Mg3La in contact with gallium nitride (10-10) was studied in ML-r2SCAN with HSE06 band edges (remark: this method failed a lab check), where its E_c − E_F at the interface equals 0.85 eV.
Within ML-HSE06+SOC, the interface of Si1−xGex (x = 0.34375) with germanium, pseudomorphic on Si(110) (remark: this method failed a lab check) is found to have a valence band offset (first layer relative to the second layer) of -0.72 eV.
CaNbS3 (R3c) was studied in ML-r2SCAN, where its plasma energy ħω_p equals 2.05 eV.
Ca3ZnSc3S8 (R-3m) was studied in ML-r2SCAN, where its estimated E_gap equals 0.00 eV.
Sr3Cd2P2Se2 (R-3m) was studied in ML-r2SCAN, where its K_0 equals 50.7 GPa.
Hf-La-Al-Y-O glass (cation ratio Hf:La:Al:Y = 36:29:25:10) was studied in ML-r2SCAN (remark: a learned potential made the glass), where its dielectric constant κ (static) equals 18.5.
Ga-Si-Zr-O glass (cation ratio Ga:Si:Zr = 42:36:22) was studied in ML-r2SCAN with HSE06's shift (remark: a learned potential made the glass; this method failed a lab check), where its estimated E_g (Tauc) equals 5.28 eV.
Within ML-r2SCAN+rVV10, Pt2As3S (Pbcn) is found to have an estimated E_gap of 0.54 eV.
Within ML-r2SCAN+rVV10, P63/mmc MnSb(10-10) on Fm-3m CaF2(110) (remark: this method failed a lab check) is found to have a work per unit area to separate the interface into two free surfaces of 0.23 J m-2.
Na8ScMnO7 (C2/c) was studied in ML-r2SCAN+U, where its elastic shear modulus equals 36.6 GPa.
Within ML-r2SCAN, MgLa in contact with β-Ga2O3(001) is found to have a specific interfacial energy of -5.37 J m-2.
A cadmium antisite on the sulfur site in ordered Hg0.25Cd0.75S (I-42m) was studied in ML-r2SCAN+rVV10 with HSE06 band edges (remark: further charges may be stable), where its ε(0/-) − E_v equals 1.96 eV.
LiOsCl6 (R-3) was studied in ML-r2SCAN+rVV10, where its elastic shear modulus equals 13.1 GPa.
yttrium nitride (10-10) [P63mc] with a strontium(10-10) [P63/mmc] overlayer was studied in ML-r2SCAN+rVV10 with HSE06 band edges (remark: this method failed a lab check), where its E_c − E_F at the interface equals 0.62 eV.
Within ML-r2SCAN, NiGa in contact with boron arsenide (110) is found to have a specific interfacial energy of 1.29 J m-2.
BaCo12Ga (Fm-3c) was studied in ML-r2SCAN, where its estimated E_gap equals 0.00 eV.